Estimated by a model fitted to DFT

Calculations on L12 VRh3(110) on a tetragonal SnO2(100) substrate with ML-estimated r²SCAN+rVV10 (remark: this method failed a lab check: work of separation) yield a work of separation W_sep of 2.98 J m⁻².

With ML-estimated r²SCAN+rVV10, we obtain for C15 YNi2(110) on an orthorhombic Pt3Ge2(100) substrate a work of separation W_sep of 3.91 J m⁻².

With ML-estimated r²SCAN+rVV10, we obtain for B2 VTc(111) on a hexagonal PtSn(10-10) substrate a work of separation W_sep of 3.1 J m⁻².

Calculations on tetragonal Nb4O5(101) on a tetragonal WSi2(001) substrate with ML-estimated r²SCAN+rVV10 yield a work of separation W_sep of 2.39 J m⁻².

With ML-estimated r²SCAN+rVV10, we obtain for P3121 Se(10-10) on Cmcm Ca3VN3(010) a work of separation W_sep of 0.83 J m⁻².

With ML-estimated r²SCAN+rVV10, we obtain for Pm-3n Nb3Au(110) on Pm-3m TiIr3(110) a work of separation W_sep of 6.46 J m⁻².

With ML-estimated r²SCAN+rVV10, we obtain for hexagonal InN(0001)B on a cubic AgBr(111) substrate a work of separation W_sep of 1.17 J m⁻².

With ML-estimated r²SCAN+rVV10, we obtain for fcc Al(100) on a trigonal SiTe2(01-11) substrate a work of separation W_sep of 0.96 J m⁻².